At the ML-r²SCAN level, La2HfNb2Ni (#40) shows a modulus of rigidity (G) of 23 GPa.

At the ML-r²SCAN level, Ni3AuSn6 (#109) shows a modulus of rigidity (G) of 37 GPa.

At the ML-r²SCAN level, YHfAl6 (#215) shows a modulus of rigidity (G) of 67 GPa.

According to ML-r2SCAN+rVV10, CsSbSe2 (#2) has a modulus of rigidity (G) of 8 GPa.

According to ML-r²SCAN, TiZn6Sc5 (C2/m) has a modulus of rigidity (G) of 46 GPa.

According to ML-r²SCAN, Zr4Sc19As5P18 (#5) has a modulus of rigidity (G) of 70 GPa.

At the ML-r²SCAN level, FeBe3Cd4Se8N16 (#82) shows a modulus of rigidity (G) of 32 GPa.

According to ML-r²SCAN, TiNb5VCo4P6 (Amm2) has a modulus of rigidity (G) of 127 GPa.